Estimates for ideal, clean interfaces

Co(0001) on GeO2(101) (rutile structure)
functional: estimated r²SCAN+rVV10
remark: this method failed a lab check: a work of adhesion's change between two substrates
work of separation (WoS): 2 J/m2

Pd (111) [Fm-3m]/PdGe (011) [Pnma] junction
functional: estimated r²SCAN+rVV10
work of interfacial separation: 3.2 J/m2

Ti (0001) on top of TiAl-terminated Ti3AlC (111)
functional: estimated r²SCAN+rVV10
remark: this method has passed no lab check, and failed one on pairs that react
work of separation (WoS): 4.3 J/m2

Pnma Ca3SiO(001) on R-3m SrCN2(01-12)
functional: estimated r²SCAN+rVV10
work of interfacial separation: 0.9 J/m2

Ti6Ge5 (110) [Ibam]/LuRh2 (111) [Fd-3m] junction
functional: estimated r²SCAN+rVV10
work of interfacial separation: 4.3 J/m2

Ca2Si (100) [Pnma]/HfS3 (001) [P2_1/m] junction
functional: estimated r²SCAN+rVV10
work of interfacial separation: 1.2 J/m2

I41/amd TbAsO4(110) on I4/mcm CsN3(101)
functional: estimated r²SCAN+rVV10
work of interfacial separation: 0.8 J/m2

P63/mmc Ti(0001) on P63/mmc Co(0001)
functional: estimated r²SCAN+rVV10
work of interfacial separation: 5.2 J/m2

Ag (100) [Fm-3m]/Mo2B (211) [I4/mcm] junction
functional: estimated r²SCAN+rVV10
work of interfacial separation: 2.6 J/m2

Cu (111) on top of YVO4 (100)
functional: estimated r²SCAN+rVV10
remark: this method failed a lab check: a work of adhesion's change between two substrates
work of separation (WoS): 0.7 J/m2

RuB2 (110) [Pmmn]/NaTmS2 (10-14) [R-3m] junction
functional: estimated r²SCAN+rVV10
remark: this method failed a lab check: work of separation
work of interfacial separation: 1.3 J/m2

Ti2AlN (0001) [P6_3/mmc]/Ru2B3 (10-11) [P6_3/mmc] junction
functional: estimated r²SCAN+rVV10
work of interfacial separation: 5.9 J/m2